Machine-learning estimates, not calculations

When Te hopping between interstitial positions in diamond-cubic Ge (q=+2) is calculated with ML-estimated r2SCAN, the migration barrier is 1.33 eV.